- cubic AlPtSi(211) surface (F-43m, no. 216): ML-DFT (r2SCAN) surface energy per unit area 1.54 J/m2
- Fd-3m Ge(111) on R-3m BaGeF6(11-20): ML-r²SCAN+rVV10 with HSE06 band edges ΔEv (Ge relative to BaGeF6) 6.22 eV
- monoclinic AgMoO6As (P21/c, no. 14): ML-DFT (r2SCAN) formation energy -1.46 eV per atom
- rhombohedral indium(III) tungstate (In2W3O12) (R-3c, no. 167): ML-DFT (r2SCAN) shear modulus 18.5 GPa
- rhombohedral Th13PbTeSe13 (R3, no. 146): ML-r²SCAN+rVV10 shear modulus 32.7 GPa
- HgV2TeO8 (P21/c), (001) surface, from the bulk band edges: ML-hybrid DFT (HSE06) ionization potential 8.09 eV
- a-S0.69Te0.19Al0.12: ML-DFT (r2SCAN) (remark: a learned potential made the glass) static relative permittivity εr 11.9
- a-Hf0.72Al0.2Zr0.08O1.9: ML-r²SCAN+rVV10 (remark: a learned potential made the glass) mass density ρm 8.23 g/cm3
- Pm-3m KZnF3 (110)/Fd-3m Si (110) heterostructure, lattice match 2: ML-r²SCAN+rVV10 with HSE06 band edges ΔEv (KZnF3 relative to Si) -4.22 eV
- tetragonal InSn2BSe4 (I-4, no. 82): ML-r²SCANh high-frequency dielectric constant 10.8
- orthorhombic Bi5Ba3 (Cmcm, no. 63), bismuth vacancy migration, path: the easiest: ML-r²SCAN on a learned potential's paths migration energy barrier 0.50 eV
- P-3m1 MgCl2 (0001)/P21/c Ca3WO6 (010) heterostructure: ML-r²SCAN+rVV10 with HSE06 band edges ΔEv (MgCl2 relative to Ca3WO6) -1.62 eV
- Pnnm NiSb2 (101)/Fddd RuAl2 (111) contact: ML-r²SCAN+rVV10 with HSE06 band edges (remark: this method failed a lab check) n-type barrier height 0.89 eV
- orthorhombic ZnY5K3S6O22 (Pnma, no. 62): ML-DFT (r2SCAN) effective mass (holes) 9.4 m_e
- P4/nmm SrHCl (001)/P3121 Te (10-10) heterostructure: ML-r²SCAN+rVV10 with HSE06 band edges ΔEv (SrHCl relative to Te) -2.15 eV
- orthorhombic Al4NiLa (Cmcm, no. 63), single Al ↔ Ni site swap, charge: 0: ML-DFT (r2SCAN) E_f (close antisite pair) 1.39 eV
- amorphous aluminum hafnium oxynitride (Al0.8Hf0.2O0.396N0.803): ML-r²SCAN with HSE06's shift (remark: a learned potential made the glass; this method failed a lab check) estimated Tauc band gap 3.84 eV
- amorphous Si–C–H (28 at.% Si, 30 at.% C and 42 at.% H, density 2.361 g/cm³): ML-r²SCAN+rVV10 (remark: a learned potential made the glass) ΔE_form 0.02 eV per atom
- triclinic Bi3CeS6 (P1, no. 1), at T = 300 K: ML-r²SCAN+rVV10 isotopically pure lattice thermal conductivity 1.06 W m⁻¹ K⁻¹
- orthorhombic W6Ni10Ga3Cr4Zn2 (Imma, no. 74): ML-DFT (r2SCAN) estimated VBM–CBM gap 0.00 eV
- Ta2Ni on BeTe(001): ML-DFT (r2SCAN) interface energy 1.22 J/m2
- PdThAg4 (Cmmm), (221) surface: ML-DFT (r2SCAN) work function φ 3.85 eV
- V (110) deposited on MoB2 (01−12): ML-r²SCAN+rVV10 (remark: this method failed a lab check) work of separation (WoS) 5.04 J/m2
- tetragonal Ir6RhCo (P4/mmm, no. 123): ML-hybrid DFT (HSE06) estimated VBM–CBM gap 0.00 eV
- tetragonal TaZrYO6 (P42nm, no. 102): ML-hybrid DFT (HSE06) estimated VBM–CBM gap 5.21 eV
- CdS1−xTex (x = 0.8125)/MgTe heterostructure on MgTe(110): ML-HSE06 with spin–orbit coupling (remark: this method failed a lab check) ΔEc (MgTe relative to CdS0.1875Te0.8125) 1.30 eV
- triclinic Mn7Ge5O18 (P1, no. 1): ML-r²SCAN+U+rVV10 (remark: without LO-TO splitting) highest phonon wavenumber at q = 0 (without LO–TO splitting) 818 cm-1
- cubic Zr9TaMn2Si4Pt18 (P-43m, no. 215): ML-DFT (r2SCAN) bulk elastic modulus 199 GPa
- NiTe2/single-layer BiOCl: ML-r²SCAN+rVV10 with HSE06 band edges (remark: this method failed a lab check) n-type barrier height -0.01 eV
- monoclinic Sr2B5O10H (P21/c, no. 14): ML-DFT (r2SCAN) (remark: without LO-TO splitting) highest phonon wavenumber at q = 0 (without LO–TO splitting) 2915 cm-1
- tetragonal K3BrF2 (P4/mbm, no. 127): ML-HSE06 with spin-orbit coupling where it matters, averaged at 300 K HSE06 mean hole effective mass mh* 3.05 m_e
- triclinic NbCo2O5 (P-1, no. 2): ML-r²SCAN+U formation energy -1.97 eV per atom